Machine-learning estimates, not calculations

At the surrogate hybrid DFT (HSE06) level, diffusion of the As<sub>Si</sub>-Va<sub>Si</sub> complex in 3C-CSi [F-43m, no. 216] (-1 charge state) shows a migration barrier of 4.23 eV.

At the surrogate hybrid DFT (HSE06) level, a Li<sub>i</sub>-Mg<sub>Al</sub> pair in sapphire (Al<sub>2</sub>O<sub>3</sub>) (remark: shallow levels aren't counted) shows a charge-state transition level (1+/0) referenced to the VBM of 0.34 eV.

At the ML-hybrid DFT (HSE06) level, a Te<sub>O</sub>-S<sub>O</sub> pair in A-type La<sub>2</sub>O<sub>3</sub> (remark: shallow levels aren't counted) shows a charge-state transition level (2+/0) referenced to the VBM of 2.39 eV.

According to ML-predicted hybrid DFT (HSE06), a Na<sub>Cd</sub>-Mg<sub>Cd</sub> pair in zincblende CdTe [F-43m, no. 216] has an E<sub>b</sub> (neutral defects, positive means attraction) of 0.03 eV.

At the estimated hybrid DFT (HSE06) level, interstitial P (P<sub>i</sub>) diffusion in wurtzite OZn [P6<sub>3</sub>mc, no. 186] (+1 charge state) shows a migration barrier of 1.43 eV.

According to estimated hybrid DFT (HSE06), Cu on W's site next to N on Se's site in 2H-WSe2 [P63/mmc] has an E<sub>b</sub> (E<sub>F</sub> = E<sub>v</sub> + E<sub>g</sub>/2, positive means attraction) of -0.21 eV.

According to ML-hybrid DFT (HSE06), a Lu<sub>Zr</sub>-Al<sub>Zr</sub> pair in monoclinic O<sub>2</sub>Zr has an E<sub>b</sub> (neutral defects, positive means attraction) of 1.43 eV.

At the surrogate DFT (r2SCAN) level, interstitial Fe (Fe<sub>i</sub>) diffusion in zincblende AsGa [F-43m, no. 216] (+3 charge state) shows a migration barrier of 0.85 eV.

At the ML-estimated hybrid DFT (HSE06) level, Re migration by the vacancy mechanism in AlAs [F-43m] (zinc-blende, on Al's site, paired with a vacancy of Al, charge +1) shows a migration barrier of 2.32 eV.

According to ML-hybrid DFT (HSE06), a Ti<sub>Hf</sub>-S<sub>O</sub> pair in ferroelectric orthorhombic HfO<sub>2</sub> has an E<sub>b</sub> ((S<sub>O</sub>-Ti<sub>Hf</sub>)<sup>0</sup> from S<sub>O</sub><sup>0</sup> + Ti<sub>Hf</sub><sup>0</sup>, positive means attraction) of 0.79 eV.

According to ML-estimated DFT (r2SCAN), diffusion of the Ni<sub>Si</sub>-Va<sub>Si</sub> complex in fluorite-type CoSi<sub>2</sub> [Fm-3m, no. 225] has a migration barrier of 1.73 eV.

According to ML-estimated hybrid DFT (HSE06), a Na<sub>i</sub>-Na<sub>i</sub> pair in diamond cubic Si [Fd-3m, no. 227] (remark: shallow levels aren't counted) has a charge-state transition level (2+/0) referenced to the VBM of 0.98 eV.

At the estimated hybrid DFT (HSE06) level, a C<sub>i</sub>-Ga<sub>Ge</sub> pair in diamond-cubic Ge (remark: shallow levels aren't counted) shows a charge-state transition level (1+/0) referenced to the VBM of 0.1 eV.

At the ML-estimated hybrid DFT (HSE06) level, a Ti<sub>Zn</sub>-La<sub>Ga</sub> pair in GaInO<sub>4</sub>Zn [P2/m, no. 10] (an ordered alloy) shows an E<sub>b</sub> ((La<sub>Ga</sub>-Ti<sub>Zn</sub>)<sup>2+</sup> from La<sub>Ga</sub><sup>0</sup> + Ti<sub>Zn</sub><sup>2+</sup>, positive means attraction) of 0.16 eV.

According to estimated DFT (r2SCAN), interstitial Fe (Fe<sub>i</sub>) diffusion in rutile O<sub>2</sub>Sn [P4<sub>2</sub>/mnm, no. 136] (+4 charge state) has a migration barrier of 0.93 eV.

At the ML-estimated hybrid DFT (HSE06) level, a Va<sub>Ga</sub>-Sb<sub>Ga</sub> pair in monoclinic Ga<sub>2</sub>O<sub>3</sub> shows an E<sub>b</sub> ((Sb<sub>Ga</sub>-Va<sub>Ga</sub>)<sup>1+</sup> from Sb<sub>Ga</sub><sup>2+</sup> + Va<sub>Ga</sub><sup>1-</sup>, positive means attraction) of 1.44 eV.

At the estimated hybrid DFT (HSE06) level, a Sr<sub>Si</sub>-Hf<sub>Si</sub> pair in alpha-quartz O<sub>2</sub>Si shows an E<sub>b</sub> (n-type limit, E<sub>F</sub> = E<sub>c</sub>, positive means attraction) of 0.1 eV.

According to ML-hybrid DFT (HSE06), a Ta<sub>Ga</sub>-Ge<sub>Ga</sub> pair in hexagonal GaN (remark: shallow levels aren't counted) has a charge-state transition level (3+/2+) referenced to the VBM of 2.04 eV.

At the ML-predicted DFT (r2SCAN) level, interstitial As (As<sub>i</sub>) diffusion in wurtzite BeO [P6<sub>3</sub>mc, no. 186] (+1 charge state) shows a migration barrier of 1.08 eV.

According to surrogate hybrid DFT (HSE06), a Na<sub>Mg</sub>-Ag<sub>Mg</sub> pair in MgO [Fm-3m, no. 225] (remark: shallow levels aren't counted) has a charge-state transition level (1−/2−) referenced to the VBM of 2.8 eV.

At the ML-predicted DFT (r2SCAN) level, diffusion of the Ag<sub>Si</sub>-Va<sub>Si</sub> complex in fluorite-type NiSi<sub>2</sub> [Fm-3m, no. 225] shows a migration barrier of 1.75 eV.

At the ML-estimated hybrid DFT (HSE06) level, a Be<sub>Hf</sub>-Al<sub>Hf</sub> pair in ordered Hf<sub>0.5</sub>Zr<sub>0.5</sub>O<sub>2</sub> [Pc, no. 7] (an ordered alloy) shows an E<sub>b</sub> (neutral defects, positive means attraction) of 1.43 eV.

According to surrogate DFT (r2SCAN), W migration by the interstitial mechanism in In2O3 [Ia-3] (bixbyite, charge +2) has a migration barrier of 1.89 eV.

According to ML-DFT (r2SCAN), Lu migration by the vacancy mechanism in GeO2 [P42/mnm] (rutile, on Ge's site, paired with a vacancy of Ge, charge -5) has a migration barrier of 2.82 eV.